{"compound": "tetragonal InCo₃As₄IrPd₃", "space_group": "I-4m2", "method": "ML-DFT-r2SCAN", "cohesion energy calculated with SO coupling [eV atom⁻¹]": 4.1}
{"compound": "LiLa2Cu3Sb4", "space_group": "P-3", "method": "ML-r²SCAN+rVV10", "cohesion energy calculated with SO coupling [eV atom⁻¹]": 4.0}
{"compound": "VNbCoP", "space_group": "P21/m", "method": "ML-DFT-r2SCAN", "cohesion energy calculated with SO coupling [eV atom⁻¹]": 5.5}
{"compound": "triclinic V₄MnHf", "space_group": "P-1", "method": "ML-DFT-r2SCAN", "cohesion energy calculated with SO coupling [eV atom⁻¹]": 4.7}
{"compound": "monoclinic TaLa₂C₂", "space_group": "C2/c", "method": "ML-DFT-r2SCAN", "cohesion energy calculated with SO coupling [eV atom⁻¹]": 6.5}
{"compound": "CaPt2Ge", "space_group": "Pnma", "method": "ML-DFT-r2SCAN", "cohesion energy calculated with SO coupling [eV atom⁻¹]": 4.9}
{"compound": "tetragonal Zn₄Ag₅AsAu₁₀", "space_group": "P-4m2", "method": "ML-DFT-r2SCAN", "cohesion energy calculated with SO coupling [eV atom⁻¹]": 3.1}
{"compound": "tetragonal CuRuHf₂", "space_group": "P4/mmm", "method": "ML-DFT-r2SCAN", "cohesion energy calculated with SO coupling [eV atom⁻¹]": 6.0}
{"compound": "tetragonal ThRb₂TeO₆", "space_group": "I422", "method": "ML-DFT-r2SCAN", "cohesion energy calculated with SO coupling [eV atom⁻¹]": 4.9}
{"compound": "monoclinic C₆H₁₄F₄HfN₂O₂", "space_group": "C2/c", "method": "ML-r²SCAN+rVV10", "cohesion energy calculated with SO coupling [eV atom⁻¹]": 4.6}
{"compound": "Sr6BiSb2As", "space_group": "P21/c", "method": "ML-r²SCAN+rVV10", "cohesion energy calculated with SO coupling [eV atom⁻¹]": 3.4}
{"compound": "Pr6IrO12", "space_group": "R-3", "method": "ML-DFT-r2SCAN", "cohesion energy calculated with SO coupling [eV atom⁻¹]": 6.5}
{"compound": "orthorhombic Sc₂GeTeSe₅", "space_group": "Cmc2₁", "method": "ML-r²SCAN+rVV10", "cohesion energy calculated with SO coupling [eV atom⁻¹]": 4.2}
{"compound": "rhombohedral Zn₃CaBr₈", "space_group": "R-3m", "method": "ML-r²SCAN+rVV10", "cohesion energy calculated with SO coupling [eV atom⁻¹]": 2.8}
{"compound": "tetragonal In₃Rh₄Ta", "space_group": "P4/mmm", "method": "ML-DFT-r2SCAN", "cohesion energy calculated with SO coupling [eV atom⁻¹]": 5.0}
{"compound": "orthorhombic CrCoPd₁₄", "space_group": "Pmn2₁", "method": "ML-DFT-r2SCAN", "cohesion energy calculated with SO coupling [eV atom⁻¹]": 4.2}
{"compound": "tetragonal RhAg₃Sb₂", "space_group": "I4/mmm", "method": "ML-DFT-r2SCAN", "cohesion energy calculated with SO coupling [eV atom⁻¹]": 3.2}
{"compound": "tetragonal CuOsZr", "space_group": "P4/nmm", "method": "ML-DFT-r2SCAN", "cohesion energy calculated with SO coupling [eV atom⁻¹]": 5.9}
{"compound": "tetragonal Fe₂V₂Al₈Sc", "space_group": "I4mm", "method": "ML-DFT-r2SCAN", "cohesion energy calculated with SO coupling [eV atom⁻¹]": 4.2}
{"compound": "tetragonal As₃Ir₄Al", "space_group": "P4/mmm", "method": "ML-DFT-r2SCAN", "cohesion energy calculated with SO coupling [eV atom⁻¹]": 5.0}
{"compound": "monoclinic LuLaO₃", "space_group": "P2₁", "method": "ML-DFT-r2SCAN", "cohesion energy calculated with SO coupling [eV atom⁻¹]": 7.1}
{"compound": "Na2K2MgSb2", "space_group": "R-3m", "method": "ML-r²SCAN+rVV10", "cohesion energy calculated with SO coupling [eV atom⁻¹]": 2.2}
{"compound": "orthorhombic Pt₂Pd₅Mo", "space_group": "Pbam", "method": "ML-DFT-r2SCAN", "cohesion energy calculated with SO coupling [eV atom⁻¹]": 4.7}
{"compound": "orthorhombic CuMgLiO₄", "space_group": "Imma", "method": "ML-DFT-r2SCAN", "cohesion energy calculated with SO coupling [eV atom⁻¹]": 4.2}
{"compound": "Ta2PtCu", "space_group": "Pmm2", "method": "ML-DFT-r2SCAN", "cohesion energy calculated with SO coupling [eV atom⁻¹]": 6.4}
{"compound": "Rb2BaI4", "space_group": "C2/m", "method": "ML-r²SCAN+rVV10", "cohesion energy calculated with SO coupling [eV atom⁻¹]": 3.0}
{"compound": "Mg2ScNiMo3", "space_group": "Immm", "method": "ML-DFT-r2SCAN", "cohesion energy calculated with SO coupling [eV atom⁻¹]": 4.1}
{"compound": "cubic BiAlTi₆", "space_group": "Pm-3", "method": "ML-DFT-r2SCAN", "cohesion energy calculated with SO coupling [eV atom⁻¹]": 4.3}
{"compound": "tetragonal Sn₂Pt₂BaC", "space_group": "P4/mmm", "method": "ML-DFT-r2SCAN", "cohesion energy calculated with SO coupling [eV atom⁻¹]": 4.8}
{"compound": "cubic GaNa", "space_group": "Fd-3m", "method": "ML-DFT-r2SCAN", "cohesion energy calculated with SO coupling [eV atom⁻¹]": 2.2}
{"compound": "Zr3AuPd2", "space_group": "P4/mmm", "method": "ML-DFT-r2SCAN", "cohesion energy calculated with SO coupling [eV atom⁻¹]": 5.3}
{"compound": "tetragonal AuTi₁₄Ta", "space_group": "P4/mmm", "method": "ML-DFT-r2SCAN", "cohesion energy calculated with SO coupling [eV atom⁻¹]": 4.7}